Surrogate-model predictions

Formula & Method & Remark & Result \\
\hline
Pm-3n Mo3Si(110) on I-42d CuInS2(101) & ML-estimated r2SCAN+rVV10 & this method failed a lab check: work of separation & work of separation per unit area 3 J/m² \\
SrSn(001)/Tc(0001) interface & ML-estimated r2SCAN+rVV10 & - & work of separation per unit area 2.04 J/m² \\
ThSe(100)/ZrS(001) interface & ML-estimated r2SCAN+rVV10 & - & work of separation per unit area 0.81 J/m² \\
HfB12(110)/LiPb(10-11) interface & ML-estimated r2SCAN+rVV10 & - & work of separation per unit area 2.43 J/m² \\
AlAs(110)/V2MoO8(010) interface & ML-estimated r2SCAN+rVV10 & - & work of separation per unit area 1.45 J/m² \\
YbIn(110)/Cu6Sn5(001) interface & ML-estimated r2SCAN+rVV10 & - & work of separation per unit area 2.19 J/m² \\
TlAgTe(001)/TiS3(001) interface & ML-estimated r2SCAN+rVV10 & - & work of separation per unit area 0.28 J/m² \\
Cu3Ge(100)/Ti(10-10) interface & ML-estimated r2SCAN+rVV10 & - & work of separation per unit area 3.61 J/m² \\
TaC(001)–AgMg(110) interface & ML-estimated r2SCAN+rVV10 & this method has passed no lab check, and failed one on pairs that react & interface separation energy 1.57 J/m² \\
CuAl(001)/InN(10-10) interface & ML-estimated r2SCAN+rVV10 & this method failed a lab check: work of separation & work of separation per unit area 2.28 J/m² \\
RuP2(001)/RbAgO(101) interface & ML-estimated r2SCAN+rVV10 & - & work of separation per unit area 1.22 J/m² \\
P4/mmm CoPt(101) on P63/mmc Ti2AlC(0001) & ML-estimated r2SCAN+rVV10 & - & work of separation per unit area 5.19 J/m² \\
Ca(100)/TiO(20-1) interface & ML-estimated r2SCAN+rVV10 & - & work of separation per unit area 1.57 J/m² \\
Fm-3m Ca(111) on Fm-3m VH2(111) & ML-estimated r2SCAN+rVV10 & - & work of separation per unit area 1.56 J/m² \\
Fm-3m AcH2(110) on I-42d AgGaSe2(101) & ML-estimated r2SCAN+rVV10 & this method failed a lab check: work of separation & work of separation per unit area 1.48 J/m² \\
PaN(111)/Tl(10-11) interface & ML-estimated r2SCAN+rVV10 & - & work of separation per unit area 2.13 J/m² \\
Ru2Si(010)/Na(110) interface & ML-estimated r2SCAN+rVV10 & - & work of separation per unit area 1.53 J/m² \\
tetragonal ZrO2(100)/KF(100) interface & ML-estimated r2SCAN+rVV10 & - & work of separation per unit area 0.72 J/m² \\
Mo3Ge(100)/MgSc2S4(100) interface & ML-estimated r2SCAN+rVV10 & this method failed a lab check: work of separation & work of separation per unit area 1.54 J/m² \\
FeRh(110)/TaN(10-11) [P-62m] interface & ML-estimated r2SCAN+rVV10 & - & work of separation per unit area 3.37 J/m² \\
triclinic HfZrO4(101) [baddeleyite (-101)]/TlErS2(0001) interface & ML-estimated r2SCAN+rVV10 & - & work of separation per unit area 0.31 J/m² \\
TaN(11-20) [P-6m2]/Bi(01-12) interface & ML-estimated r2SCAN+rVV10 & - & work of separation per unit area 2.02 J/m² \\
TaB(010)/MgSe2(110) interface & ML-estimated r2SCAN+rVV10 & this method failed a lab check: work of separation & work of separation per unit area 3.35 J/m² \\
Ta(110)/K2MgH4(001) interface & ML-estimated r2SCAN+rVV10 & this method failed a lab check: work of separation & work of separation per unit area 0.68 J/m² \\